## Fd3̄m ZnAl₂O₄(100)/F4̄3m BN(110) heterointerface
ML-r2SCAN+rVV10 with HSE06 band edges results
valence band offset Ev(film) − Ev(substrate): -1.93 eV

## crystalline Ta₃PtN₄ on an a-HfO₂ substrate
ML-DFT-r2SCAN results
remark: a learned potential made the glass; this method failed a lab check
effective workfunction Φ_eff: 4.73 eV

## ZnTb₅Te₄ in C2/m, No. 12
ML-r2SCAN+rVV10 results
remark: 4f levels left out
estimated bandgap: 0.00 eV

## MgZrN2 in R-3m
ML-r2SCAN+rVV10 results
effective hole mass: 0.80 m_0

## MgSrO₂ in Pna2₁, No. 33, O self-interstitial
ML-DFT-HSE06 results
remark: further charges may be stable
ε(+/0) − Ev: 0.42 eV

## monolayer MoSSe (Se side down) on Pb(100)
ML-r2SCAN+rVV10 with HSE06 band edges results
remark: this method failed a lab check
φBn: 0.64 eV

## Zr6Cu10Sn2Pd3 in Pmm2
ML-DFT-r2SCAN results
formation enthalpy: -0.35 eV per atom

## GaTl₃La₃Na₃Te₁₂ in Fdd2, No. 43
ML-DFT-r2SCAN results
remark: without LO-TO splitting
highest optical phonon frequency at Γ: 198 cm⁻¹

## Os₂Re₆CuZr₂La in P6₃/mmc, No. 194
ML-DFT-r2SCAN results
B0: 253 GPa

## amorphous Fe68B23Sr9 oxide
ML-DFT-r2SCAN results
remark: a learned potential made the glass
static dielectric constant ε0: 11.8

## R-3m NaLuS2(0001) on P63mc ZnS(10-10) [4H polytype]
ML-r2SCAN+rVV10 with HSE06 band edges results
valence band offset Ev(film) − Ev(substrate): 2.46 eV

## Hg₂Co₂Ta₃ in I4/mmm, No. 139, Hg_Co + Co_Hg antisite pair, charge: 0
ML-DFT-r2SCAN results
site-exchange energy for two neighboring atoms: 1.35 eV

## rubidium cadmium bromide (RbCdBr₃) in Pnma, No. 62
ML-r2SCAN and r2SCAN+rVV10 results
static dielectric constant: 7.5

## NbAsO5 in C2/c, O vacancy
ML-r2SCAN with HSE06 band edges results
remark: further charges may be stable
ε(+/0) − Ev: 2.94 eV

## zirconium carbide (ZrC) in P3̄1c, No. 163
ML-DFT-r2SCAN results
room-temperature resistivity: 19.2 μΩ·cm

## Ru₂AgZn₂TiTa in Amm2, No. 38
ML-DFT-r2SCAN results
estimated bandgap: 0.00 eV